Compound	Symmetry	System	Functional	Remark	Result
Tl2Pb2Se3	C2/m, #12	-	ML-r²SCAN and r²SCAN+rVV10	-	electronic contribution to the dielectric constant 13.6
Sc6SrPd	I4/mmm, #139	-	ML-r2SCAN	-	shear modulus G 25.5 GPa
Lu12Nb3MoO28	P1, #1	-	ML-HSE06	-	estimated energy gap 2.07 eV
MnZn5	Cmmm, #65	-	ML-r2SCAN	-	shear modulus G 42.9 GPa
F-43m BeTe(110) on P4/nmm LaOF(100), fit 2	-	-	ML-r²SCAN+rVV10 with HSE06 band edges	-	valence-band offset (BeTe minus LaOF) 2.55 eV
Al3Pt/a-SiO2 interface	-	-	ML-r2SCAN	a learned potential made the glass	W_sep (unrelaxed) 0.90 J/m²
LaRhSi3	I4mm	-	ML-r2SCAN	-	bulk modulus K 123 GPa
C20H14SnO10	P-1, #2	-	ML-r²SCAN+rVV10	-	estimated energy gap 2.47 eV
La4Ga2Nb5	P2/m, #10	-	ML-r2SCAN	-	bulk modulus K 68 GPa
Fdd2 TiP2S6(110) on F-43m BeS(110), fit 2	-	-	ML-r²SCAN+rVV10 with HSE06 band edges	-	valence-band offset (TiP2S6 minus BeS) -0.10 eV
PbTiO3/Y0.5Bi0.5Al0.25Sc0.75O3 on KTa0.5Nb0.5O3(001)	-	-	an ML model of a dielectric-dependent hybrid+SOC	this method failed a lab check	conduction-band offset (Y0.5Bi0.5Al0.25Sc0.75O3 minus PbTiO3) 1.62 eV
Sc3Ti/a-HfO2 interface, with 7 interfacial O atoms per nm²	-	-	ML-r2SCAN	a learned potential made the glass; this method failed a lab check	effective work function 3.34 eV
Cs3PS4	C2/m	-	ML-r²SCAN+rVV10	-	formation energy per atom -1.22 eV per atom
As2Te3 (010) surface	P21/c, #14	-	ML-r²SCAN+rVV10	-	ionisation energy 4.92 eV
Ca3Ga3SbGe2O14	P321	(10-10) surface, from the bulk band edges	ML-HSE06	-	ionisation energy 8.99 eV
amorphous Ga60Y40 oxynitride with 40% N	-	-	ML-r2SCAN	a learned potential made the glass	formation energy -2.08 eV per atom
tetragonal CuAl2(101)/cubic InAs(110) interface	-	-	ML-r²SCAN+rVV10 with HSE06 band edges	this method failed a lab check	electron injection barrier -0.44 eV
Ni2In3/ZnO(0001) interface	-	-	ML-r²SCAN with HSE06 band edges	this method failed a lab check	electron injection barrier -0.19 eV
junction between InAlN (25% In) and AlInN (56.25% Al) on a (10−10) ZnO substrate	-	-	ML-HSE06+SOC	this method failed a lab check	conduction-band offset (Al0.5625In0.4375N minus In0.25Al0.75N) -0.45 eV
a-Si0.37Al0.35La0.16Mg0.12O1.63	-	-	an ML model of a learned potential	-	density 3.33 g/cm3
RbTbZnSe3	Cmcm, #63	-	ML-r²SCAN+rVV10	-	average electron effective mass 0.57 mₑ
C12H32Br2NiO4Se6	P-1, #2	-	ML-HSE06	-	estimated energy gap 2.92 eV
Rb2NaHf3Cu3S9	P-1, #2	-	ML-HSE06	-	estimated energy gap 1.74 eV
Li2MgB4C4	C2, #5	-	ML-GW (G0W0 from r²SCAN)	-	estimated energy gap 1.54 eV